glassy P0.58B0.28Ni0.14 was studied in ML-r2SCAN (remark: a learned potential made the glass; the modulus is about 15% above a fully relaxed glass's), where its Young's modulus equals 99 GPa.

amorphous Al55Ba17Ge15Si13 oxynitride with 31% N was studied in ML-r2SCAN+rVV10 (remark: a learned potential made the glass), where its Young's modulus equals 109 GPa.

Within ML-r2SCAN+rVV10, glassy Ti0.43Zn0.32Zr0.16B0.09O1.64 (remark: a learned potential made the glass) is found to have a Young's modulus of 111 GPa.

Within ML-r2SCAN, a-Co0.62B0.22Nb0.09Fe0.07 (remark: a learned potential made the glass; the modulus is about 15% above a fully relaxed glass's) is found to have a Young's modulus of 189 GPa.

glassy Al0.76B0.12Zn0.08Ba0.04O1.44 was studied in ML-r2SCAN+rVV10 (remark: a learned potential made the glass), where its Young's modulus equals 126 GPa.

Within ML-r2SCAN, amorphous Ta46Cu28Hf16Si10 (remark: a learned potential made the glass; the modulus is about 15% above a fully relaxed glass's) is found to have a Young's modulus of 131 GPa.

Within ML-r2SCAN, a-Co0.46Hf0.25Ni0.22Ta0.07 (remark: a learned potential made the glass; the modulus is about 15% above a fully relaxed glass's) is found to have a Young's modulus of 132 GPa.

Within ML-r2SCAN, glassy Pt0.84Te0.16 (remark: a learned potential made the glass; the modulus is about 15% above a fully relaxed glass's) is found to have a Young's modulus of 78 GPa.

Within ML-r2SCAN+rVV10, glassy Sn0.67In0.25Ge0.08O1.88 (remark: a learned potential made the glass) is found to have a Young's modulus of 120 GPa.

glassy gallium zirconium hafnium oxynitride (Ga0.51Zr0.31Hf0.18O1.544N0.134) was studied in ML-r2SCAN+rVV10 (remark: a learned potential made the glass), where its Young's modulus equals 128 GPa.

Within ML-r2SCAN+rVV10, glassy La0.8Ti0.11Y0.09O1.56 (remark: a learned potential made the glass) is found to have a Young's modulus of 83 GPa.

Within ML-r2SCAN+rVV10, glassy Sb0.39Se0.34Te0.27 (remark: a learned potential made the glass) is found to have a Young's modulus of 19.9 GPa.

Within ML-r2SCAN, a-Co0.72Zr0.13Fe0.12B0.03 (remark: a learned potential made the glass; the modulus is about 15% above a fully relaxed glass's) is found to have a Young's modulus of 141 GPa.

amorphous Sb47Ge28S25 was studied in ML-r2SCAN+rVV10 (remark: a learned potential made the glass), where its Young's modulus equals 35.9 GPa.

glassy Zr0.61Si0.2La0.19O1.9 was studied in ML-r2SCAN+rVV10 (remark: a learned potential made the glass), where its Young's modulus equals 109 GPa.

Within ML-r2SCAN+rVV10, amorphous Ta83Si17 oxide (remark: a learned potential made the glass) is found to have a Young's modulus of 86 GPa.